Neural-network predictions for real and hypothetical materials (not simulated directly).

Within ML-r2SCAN with HSE06's shift, glassy Si29.3Y10.8O29.9N29.9 (remark: a learned potential made the glass; this method failed a lab check) is found to have a predicted optical band gap Eg from the Tauc plot of 4.6 eV.
Within ML-r2SCAN, trigonal Y4Hf4ZrS11 [P3m1] is found to have a G of 55 GPa.
Within ML-r2SCAN+rVV10, a (0001)-oriented trigonal AlSiSe3 surface [P-31m] (from the bulk band edges) is found to have an IP of 6.1 eV.
Mn3Fe3Ag2 [Pmmm] was studied in ML-r2SCAN, where its G equals 47 GPa.
tetragonal S2InSb3 [P-4m2] was studied in ML-r2SCAN, where its ΔHf equals -0.2 eV per atom.
Within ML-HSE06+SOC, the In0.375Ga0.625As0.875Sb0.125–InAlP (In fraction 0.875) heterointerface (substrate: InP(001)) (remark: this method failed a lab check) is found to have a conduction band lineup (In0.875Al0.125P measured from In0.375Ga0.625As0.875Sb0.125) of 0.4 eV.
monoclinic Be2AlGa3S8 [P2] was studied in ML-r2SCAN, where its predicted E_gap equals 3.0 eV.
Within ML-r2SCAN, a (201)-oriented orthorhombic scandium monoboride surface [Pnma] is found to have a γ_surf of 1.9 J m-2.
Within ML-r2SCAN, orthorhombic Ba4SrZrGa5 [Cmm2] is found to have an ωp of 2.0 eV.
Within ML-r2SCAN+rVV10, rhombohedral Li4TlI5 [R3m] is found to have a valence-band hole effective mass of 1.0 m₀.
orthorhombic Tl2CoAs2S5 [Cmce] was studied in ML-r2SCAN, where its me* equals 2.2 m₀.
CdS0.375Se0.625/Zn0.625Cd0.375S0.0625Se0.625Te0.3125 on InP(001) was studied in ML-HSE06+SOC (remark: this method failed a lab check), where its conduction band lineup (Zn0.625Cd0.375S0.0625Se0.625Te0.3125 measured from CdS0.375Se0.625) equals 0.5 eV.
monoclinic C2O3(SO4) [P2/c] was studied in ML-r2SCAN+rVV10, where its ΔHf equals -1.1 eV per atom.
trigonal CaCd2Bi2 [P-3m1] was studied in ML-r2SCAN+rVV10, where its G equals 18 GPa.
tetragonal La5PtAg4 [P4/mmm] was studied in ML-r2SCAN, where its ωp equals 4.4 eV.
the Bi(0001)/MgGa2O4(001) (spinel structure) interface was studied in ML-r2SCAN+rVV10 with HSE06 band edges, where its electron injection barrier equals 1.6 eV.
a (010)-oriented monoclinic Ba9BiV5O24 surface [Cm] was studied in ML-r2SCAN, where its γ_surf equals 0.6 J m-2.
Within ML-r2SCAN, tetragonal Rh2TiGe [I4/mmm] is found to have a predicted E_gap of 0.0 eV.
Within ML-r2SCAN+rVV10, glassy SiSbSe (atomic ratio Si:Sb:Se = 15:23:62) (remark: a learned potential made the glass) is found to have a density (d) of 4.4 g/cm3.
cubic GaAs(100)/HfO2(001) (Pbca), lattice match 3 was studied in ML-r2SCAN+rVV10 with HSE06 band edges, where its valence band lineup (GaAs measured from HfO2) equals 4.5 eV.
Cr-doped Mo at 700 K was studied in ML-r2SCAN, where its free energy change per solute atom on segregation from the bulk to grain boundaries equals -0.4 eV.
hexagonal YSi2(11-20) grown on fcc Ni(110) was studied in ML-r2SCAN+rVV10 (remark: this method failed a lab check), where its work of separation equals 3.8 J m-2.
monoclinic scandium(III) chloride [P2/m] was studied in ML-r2SCAN, where its predicted E_gap equals 3.8 eV.
The (001) surface of LiBaSb [Pnma] (from the bulk band edges) was studied in ML-HSE06, where its IP equals 2.3 eV.